Surrogate-model predictions

## 4H-SiC, single N atom replacing C paired with one Hf atom in place of a host C atom at nearest-neighbour distance
ML-HSE06 results
E_B (neutral): 0.44 eV

## β-Ga2O3, scandium in place of one gallium atom beside magnesium in place of one gallium atom
estimated HSE06 results
binding energy evaluated at the conduction band's bottom: 0.04 eV

## tetragonal SrTiO3 in I4/mcm, nearest-neighbour pair of Ag at a site normally held by Ti and one La atom in place of a host Sr atom
ML-HSE06 results
E_B (neutral): 2.74 eV

## wurtzite AlN in P63mc, nearest-neighbor pair of a Mn interstitial and substitutional La on the Al sublattice
ML-predicted HSE06 results
binding energy (Fermi level at mid-gap): 0.39 eV

## wurtzite GaN in P63mc, complex of a F_i interstitial and a Fe_i interstitial
ML-HSE06 results
binding energy with pair and constituents neutral: 2.96 eV

## cuprite Cu2O, As at a site normally held by Cu immediately neighbouring the Al_Cu substitutional defect
ML-predicted HSE06 results
binding energy (positive if they attract) (Al_Cu(+1) + As_Cu(0) → Al_Cu–As_Cu(+1)): 0.3 eV

## bixbyite In2O3, substitutional S on the O site immediately neighbouring C on the O sublattice
ML-estimated HSE06 results
binding energy (positive if they attract) (C_O(+4) + S_O(+2) → C_O–S_O(+6)): -0.34 eV

## hexagonal La2O3, Ge on La's site next to interstitial Co
ML-HSE06 results
energy released by the reaction Ge_La(-1) + Co_i(-1) → Ge_La–Co_i(-2): 1.46 eV

## α-Al2O3 in R-3c, C on Al's site next to Sn on Al's site
ML-predicted HSE06 results
pair binding energy (C_Al(0) + Sn_Al(+1) → C_Al–Sn_Al(+1)): 0.74 eV

## monoclinic ZrO2 in P21/c, N on O's site next to O on Zr's site
ML-predicted HSE06 results
reaction energy gain for N_O(+1) + O_Zr(0) → N_O–O_Zr(+1): 2.47 eV

## zinc-blende CdTe in F-43m, Ta on Cd's site next to a vacancy of Cd
estimated HSE06 results
binding energy (attraction positive) for Ta_Cd(+1) + v_Cd(-2) → Ta_Cd–v_Cd(-1): 0.6 eV

## HfZrO4 in Pc, Se substituting for O with Se at a site normally held by O as its nearest neighbour, an ordered alloy
ML-estimated HSE06 results
binding energy (positive if they attract) (between neutral defects): 0.48 eV